Values estimated by a neural network (not calculations).

When migration of the Fr vacancy in tetragonal Fr₂InGaSe₄ in No. 82 (ion charge: 1, path: the easiest) is calculated with ML-r2SCAN on a learned potential's paths, the migration barrier is 0.49 eV.

We ran ML-HSE06+SOC on the Al₀.₉₃₇₅Ga₀.₀₆₂₅As₀.₇₅P₀.₂₅/AlAs heterojunction, strained to GaAs (001) (remark: this method failed a lab check) and found that its electron barrier from the first layer into the second is 0.08 eV.

When monoclinic KLiSbTe₆S₂ in No. 5 is calculated with ML-r2SCAN+rVV10, the formation energy is -0.40 eV/atom.

When Pa8Se3 in C2/m is calculated with ML-r2SCAN, the estimated band gap is 0.00 eV.

When the V_N defect in orthorhombic Zr₂N₂O in No. 71 is calculated with ML-DD-RSH-CAM (remark: further charges may be stable), the transition level above valence band (0/-1) is 3.37 eV.

We ran ML-r2SCAN on amorphous Si34In14Te28Se24 (remark: a learned potential made the glass) and found that its static dielectric constant is 12.9.

When RbHgO in Ibam is calculated with ML-r2SCAN, the hole mass is 1.89 m_e.

We ran ML-r2SCAN on trigonal IrPt₂S₄O₄ in No. 162 and found that its bulk modulus is 59 GPa.